## Ru(0001) (P63/mmc)/Ni(100) (Fm-3m)
ML-r²SCAN+rVV10 results
shortest distance across: 2.43 Å